Compound & Symmetry & System & Theory & Remark & Result \\
\hline
tetragonal Si$_{3}$Ge(210) [diamond structure (310)]/orthorhombic Sr$_{2}$SnS$_{4}$(010) stack & - & - & ML-r2SCAN+rVV10 with HSE06 band edges & - & VBO (Si$_{3}$Ge relative to Sr$_{2}$SnS$_{4}$) 2.14 eV \\
Sr$_{3}$Er$_{2}$In$_{2}$Cu$_{8}$Sn$_{2}$ & P$\bar{6}$m2 & - & ML-DFT (r2SCAN) & - & E$_{f}$ -0.32 eV/atom \\
ScInSe$_{2}$ & R3m & point defect P$_{Se}$ & ML-r2SCAN+rVV10 with HSE06 band edges & further charges may be stable & acceptor ionization energy (0/−) 0.00 eV \\
In0.5Al0.0625Ga0.4375As/Al0.9375Ga0.0625As0.625Sb0.375 on InP(001) & - & - & ML-HSE06 + spin-orbit coupling & this method failed a lab check & VBO (In$_{0.5}$Al$_{0.0625}$Ga$_{0.4375}$As relative to Al$_{0.9375}$Ga$_{0.0625}$As$_{0.625}$Sb$_{0.375}$) 0.03 eV \\
In$_{0.9375}$Al$_{0.0625}$As$_{0.875}$Sb$_{0.125}$/In$_{0.5625}$Al$_{0.4375}$As interface, strained to GaSb (001) & - & - & ML-HSE06 + spin-orbit coupling & this method failed a lab check & CBO (In$_{0.5625}$Al$_{0.4375}$As relative to In$_{0.9375}$Al$_{0.0625}$As$_{0.875}$Sb$_{0.125}$) 0.46 eV \\
C$_{6}$H$_{8}$SrO$_{4}$S$_{2}$ & P2$_{1}$2$_{1}$2 & - & ML-r2SCAN+rVV10 & - & predicted electronic band gap 3.86 eV \\
W(110)/Co2Si-type Ni$_{2}$Si(210) stack & - & - & ML-r2SCAN+rVV10 & this method failed a lab check & work of separation W$_{sep}$ 4.84 J m⁻² \\
LaAl$_{0.25}$Sc$_{0.75}$O$_{3}$/PbSnO$_{3}$ interface, strained to KNbO$_{3}$ (001) & - & - & an ML model of a dielectric-dependent hybrid + spin-orbit coupling & this method failed a lab check & CBO (PbSnO$_{3}$ relative to LaAl$_{0.25}$Sc$_{0.75}$O$_{3}$) -2.66 eV \\
fcc Ni(100) deposited on cubic PbSe(100) & - & - & ML-r2SCAN+rVV10 with HSE06 band edges & this method failed a lab check & n-type Schottky barrier height -0.15 eV \\
SbGa$_{3}$Se$_{6}$ & P2$_{1}$/m & - & ML-r2SCAN+rVV10 & - & hole effective mass 1.13 m0 \\
TmZrO4 & Pnma & - & ML-DFT (r2SCAN) & 4f levels left out & predicted electronic band gap 2.74 eV \\
La6Al6ZnCu2 & Pm-3m & - & ML-DFT (r2SCAN) & - & modulus of rigidity 31.0 GPa \\
Pt(001)/MnP-type NiSi(011) stack & - & - & ML-r2SCAN+rVV10 & this method failed a lab check & work of separation W$_{sep}$ 4.50 J m⁻² \\
non-crystalline GeSrON (29.5 at.% Ge, 10.9 at.% Sr, 39.4 at.% O and 20.3 at.% N) & - & - & an ML model of a learned potential & - & density 4.12 g/cm^3 \\
KLa$_{2}$Hf$_{3}$B$_{8}$O$_{2}$ & R$\bar{3}$m & - & ML-DFT (r2SCAN) & - & predicted electronic band gap 0.00 eV \\
(1 1 0)-oriented Sc$_{3}$TiO surface & Pm$\bar{3}$m & - & ML-DFT (r2SCAN) & - & surface energy per unit area 1.54 J m⁻² \\